Estimated by a model fitted to DFT

Im-3m Fe(110) on Pn-3m Cu2O(111) by ML-predicted r²SCAN+rVV10 (remark: this method failed a lab check: work of separation) → W$_{sep}$ 2.41 J/m²
MoP (10-10) (P-6m2)/Nb (100) (Im-3m) junction by ML-predicted r²SCAN+rVV10 → W$_{sep}$ 4.72 J/m²